A fitted model's guesses for possibly hypothetical materials.

Calculations on Na2AgGaAs2 (sodium silver gallium arsenide) (Cmce) with ML-HSE06+D3 yield a predicted band gap of 0.66 eV. Calculations on the LaTe/diamond(110) interface with ML-r2SCAN with HSE06 band edges (remark: this method failed a lab check) yield an electron barrier of 3.92 eV. Calculations on RaGa2Te4 (radium gallium telluride) (P6322) with ML-r2SCAN+rVV10 (remark: without LO-TO splitting) yield a top optical phonon of 228 cm-1. With ML-r2SCAN+rVV10, we obtain for melt-quenched amorphous Ge10Te57Se33 (at.%) (remark: a learned potential made the glass) a density of 5.17 g/cm³. Calculations on Tl(0001)/1L Bi2Te3 with ML-r2SCAN+rVV10 with HSE06 band edges (remark: this method failed a lab check) yield an electron barrier of -0.85 eV. Calculations on BiSnNbO6 (bismuth tin niobium oxide) (P-31c) with ML-r2SCAN meta-GGA (remark: without LO-TO splitting) yield a top optical phonon of 705 cm-1. Calculations on the CaGeO3/SrZr0.25Ti0.75O3 heterojunction, pseudomorphic on SrSnO3(001) with an ML model of a dielectric-dependent hybrid + SOC (remark: this method failed a lab check) yield an electron barrier from the first layer into the second of 0.49 eV. With ML-r2SCAN+rVV10, we obtain for Bi2Se2Cl7 (P4/n) a predicted band gap of 1.58 eV.